Machine-learning estimates for materials that may not exist (not first-principles results)

Within ML-HSE06, GeAsSbS glass (atomic ratio Ge:As:Sb:S = 22:9:11:58) (remark: a learned potential made the glass) is found to have an estimated bandgap without tail states of 2.57 eV.
Within ML-r²SCAN with HSE06's shift, Ti–Hf–Al–O glass (16.2 at.% Ti, 15.2 at.% Hf, 2.4 at.% Al and 66.3 at.% O) (remark: a learned potential made the glass; this method failed a lab check) is found to have an estimated Tauc optical gap of 4.19 eV.